Values estimated by a neural network.

We ran ML-r²SCAN+rVV10 with HSE06 band edges on BiGaO₃ (001) (Pcca) contacted by Pd (110) (Fm3̄m), coincidence cell 2 (remark: this method failed a lab check) and found that its electron barrier is 1.08 eV.
When P-3m1 Sb2Te(0001) on P3121 GeO2(10-11) is calculated with ML-r²SCAN+rVV10 with HSE06 band edges (remark: this method failed a lab check), the electron barrier is 1.29 eV.
We ran ML-r²SCAN+rVV10 with HSE06 band edges on Cu₃NbS₄ (110) (P4̄3m) contacted by FeCo (110) (Pm3̄m) (remark: this method failed a lab check) and found that its electron barrier is 0.96 eV.
We ran ML-r²SCAN+rVV10 with HSE06 band edges on Y₃TaO₇ (010) (C222₁) contacted by Al (100) (Fm3̄m) (remark: this method failed a lab check) and found that its electron barrier is 1.16 eV.
When BaBr₂ (001) (Pnma) contacted by Ni₃N (0001) (P6₃22) is calculated with ML-r²SCAN+rVV10 with HSE06 band edges (remark: this method failed a lab check), the electron barrier is 1.75 eV.
When Fm-3m Au(111) on Fm-3m RbH(100) is calculated with ML-r²SCAN+rVV10 with HSE06 band edges (remark: this method failed a lab check), the electron barrier is 1.74 eV.
We ran ML-r²SCAN+rVV10 with HSE06 band edges on NdOCl (001) (P4/nmm) contacted by TiAl₃ (112) (I4/mmm) (remark: this method failed a lab check; 4f levels left out) and found that its electron barrier is 1.81 eV.
We ran ML-r²SCAN+rVV10 with HSE06 band edges on B₆As (101̄1) (R3̄m) contacted by MgAg (110) (Pm3̄m) (remark: this method failed a lab check) and found that its electron barrier is 1.62 eV.
When SrTe (100) (Fm3̄m) contacted by LaTe (100) (Fm3̄m) is calculated with ML-r²SCAN+rVV10 with HSE06 band edges (remark: this method failed a lab check), the electron barrier is 0.23 eV.
When I4/mmm In(101) on I-42d CuPN2(100) is calculated with ML-r²SCAN+rVV10 with HSE06 band edges (remark: this method failed a lab check), the electron barrier is 2.18 eV.
We ran ML-r²SCAN+rVV10 with HSE06 band edges on BaZrN₂ (001) (P4/nmm) contacted by TaO₂ (100) (P4₂/mnm) (remark: this method failed a lab check) and found that its electron barrier is 1.65 eV.
We ran ML-r²SCAN+rVV10 with HSE06 band edges on R-3m Bi(01-12) on I-42d MgGeAs2(110) (remark: this method failed a lab check) and found that its electron barrier is 0.85 eV.
When Zn₂SnO₄ (010) (Imma) [spinel (110)] contacted by ScGe₂ (010) (Cmcm) is calculated with ML-r²SCAN+rVV10 with HSE06 band edges (remark: this method failed a lab check), the electron barrier is -0.16 eV.
We ran ML-r²SCAN+rVV10 with HSE06 band edges on MgTe₂O₅ (001) (Pbcn) contacted by HfN (100) (Fm3̄m) (remark: this method failed a lab check) and found that its electron barrier is 1.52 eV.
We ran ML-r²SCAN+rVV10 with HSE06 band edges on CuGaSe₂ (103) (I4̄2d) contacted by IrO₂ (110) (P4₂/mnm) (remark: this method failed a lab check) and found that its electron barrier is 0.79 eV.
We ran ML-r²SCAN+rVV10 with HSE06 band edges on CdSnAs₂ (101) (I4̄2d) contacted by HfTe₃ (001) (P2₁/m) (remark: this method failed a lab check) and found that its electron barrier is 0.11 eV.